Properties predicted by machine learning for real and hypothetical materials:

BaY3Ag2 (C2/m) / ML-r²SCAN / reflectance at a wavelength of 550 nm 51.7 %
Ag₇Ga₁₂ZnBa₂ (C2/m, monoclinic) / ML-r²SCAN / reflectance at a wavelength of 550 nm 71.8 %
ordered Ba₂Si₂.₂₅Ge₀.₇₅SbIr₄ (C2/m, monoclinic) / ML-r²SCAN / reflectance at a wavelength of 550 nm 44.1 %
Pd₇Er₃Sb₄ (P-1, triclinic) / ML-r²SCAN / reflectance at a wavelength of 550 nm 46.4 %